Estimates from a network trained on simulations for real and hypothetical materials

ML-DFT (r2SCAN) run on Ga13La3Rh4 in Imm2 finished: bulk modulus = 102 GPa
ML-DFT (r2SCAN) run on Ga23LiPd8 in P4/mmm finished: bulk modulus = 98 GPa
ML-DFT (r2SCAN) run on Ca6Ni7Sn6 in C222 finished: bulk modulus = 72 GPa
ML-DFT (r2SCAN) run on Al3FeNbPdZn2 in Pmmm finished: bulk modulus = 136 GPa
ML-DFT (r2SCAN) run on Ir3MoRe3Rh12 in P21/m finished: bulk modulus = 324 GPa
ML-DFT (r2SCAN) run on Al2Nb6Sc in P4/mmm finished: bulk modulus = 136 GPa
ML-r2SCAN+U run on ordered ZnSi1.5Ge0.5NiO6 in Imm2 finished: bulk modulus = 171 GPa
ML-DFT (r2SCAN) run on ScRh3H in Imm2 finished: bulk modulus = 206 GPa